# Properties predicted by machine learning for materials that may not exist

formula, space group, system, theory, work function φ [eV]
Sr4InC2, "Cmcm, no. 63", (130)-oriented surface, ML-r2SCAN meta-GGA, 2.6